Ni15Ir3Au7 (Cmmm) | ML-DFT-r2SCAN | spin polarization P of the electric current 48 %
U₃Mn₃V₂Co₂₁B₁₈ (R3m) | ML-DFT-r2SCAN | spin polarization P of the electric current 10 %
NiAlPt2 (Cmmm) | ML-DFT-r2SCAN | spin polarization P of the electric current 24 %
V2Ni8Pt (C2/m) | ML-DFT-r2SCAN | spin polarization P of the electric current 6 %
Cd2CoTe3Se3 (R3m) | ML-r2SCAN+rVV10 | spin polarization P of the electric current 20 %
Co₂SnGa (F4̄3m) | ML-DFT-r2SCAN | spin polarization P of the electric current 68 %
Cr₄CuC₂S (P6̄m2) | ML-DFT-r2SCAN | spin polarization P of the electric current 8 %
BaNi₂Al₃ (Cmcm) | ML-DFT-r2SCAN | spin polarization P of the electric current 11 %
V₂Ti₃In (P4/mmm) | ML-DFT-r2SCAN | spin polarization P of the electric current 7 %
TiCo₄Ga (F4̄3m) | ML-DFT-r2SCAN | spin polarization P of the electric current 11 %
Ti3IrPtIn3 (P-6) | ML-DFT-r2SCAN | spin polarization P of the electric current -2 %
Zr₄CrIn₃ (P4/mmm) | ML-DFT-r2SCAN | spin polarization P of the electric current 1 %
Co₁₄Cu₇Sn₂Pd (P1) | ML-DFT-r2SCAN | spin polarization P of the electric current 79 %
Ti₃Mn₂Pd (P4/mmm) | ML-DFT-r2SCAN | spin polarization P of the electric current 0 %
NaLaFeO4 (P4/nmm) | ML-r2SCAN+U | spin polarization P of the electric current 100 %
FeZnGa (P3̄m1) | ML-DFT-r2SCAN | spin polarization P of the electric current 52 %
NaMnSi (Pnma) | ML-DFT-r2SCAN | spin polarization P of the electric current 52 %
Mg₃Nb₄Co₈Si₄ (P4/mmm) | ML-DFT-r2SCAN | spin polarization P of the electric current 42 %
Mn4MoS8 (P-3m1) | ML-r2SCAN+rVV10 | spin polarization P of the electric current 95 %
MnRuAl₂ (I4/mmm) | ML-DFT-r2SCAN | spin polarization P of the electric current 5 %
Y₂Ni₄ScGa₃ (P4̄m2) | ML-DFT-r2SCAN | spin polarization P of the electric current 9 %
Ca6La3ZrMnPd (Cmcm) | ML-DFT-r2SCAN | spin polarization P of the electric current -2 %
Hf₃Th₅CrGePb₃W₄ (I4̄) | ML-DFT-r2SCAN | spin polarization P of the electric current -3 %
La₃Sc₃CuIn₂ (Ibam) | ML-DFT-r2SCAN | spin polarization P of the electric current 17 %
HoMgCu (R3̄m) | ML-DFT-r2SCAN (remark: 4f moments left out) | spin polarization P of the electric current 0 %
Pt₂CrO₆ (P2₁/m) | ML-r2SCAN+U | spin polarization P of the electric current 99 %
Hf2Ir3Cu4 (Fmmm) | ML-DFT-r2SCAN | spin polarization P of the electric current 5 %
Sr₆MgUBi₃ (P6̄2m) | ML-r2SCAN+rVV10 | spin polarization P of the electric current 20 %
Sc₆CuAs₂ (P6̄2m) | ML-DFT-r2SCAN | spin polarization P of the electric current 49 %
GdYSb (P4/nmm) | ML-r2SCAN+rVV10 | spin polarization P of the electric current 16 %
YMnGa4 (F-43m) | ML-DFT-r2SCAN | spin polarization P of the electric current -16 %
Al₃In₇Ir₅Pt₆ (P6̄m2) | ML-DFT-r2SCAN | spin polarization P of the electric current 10 %